Estimates, from a fitted model

compound | ML-estimated room-temperature thermal conductivity [W/mK]
TlGa2InS2Se3, 0.65
Mn2NbCrSe3O12, 1.63
AgLaTe2 (R-3m), 0.93
Mo3Cl4O7, 2.59
Zr0.89Y0.11O1.926, 2.72
AlZn3BMo2O12, 2.02
Mn3B4S12, 3.78
HfZr2S6, 5.5
SmNiSb, 2.80
In0.94B0.06N, 27.1
Ba4La5ErSnO11, 1.24
Sn4Bi2Te7, 0.65
Y2MgS4, 3.39
Zn3Si2Te6, 2.13
CaGeP2, 7.3
Al0.95Ga0.05As, 30.3